Machine-learning estimates, not calculations

Cmcm YGe(111) on P63/mmc Nb2AlC(10-10)
functional: ML-predicted r2SCAN+rVV10
interface separation energy: 1.78 J/m^2

orthorhombic Ta<sub>3</sub>S<sub>2</sub>(010)/cubic copper tantalum sulfide (110) interface
functional: ML-predicted r2SCAN+rVV10
remark: this method failed a lab check: work of separation
interface separation energy: 0.7 J/m^2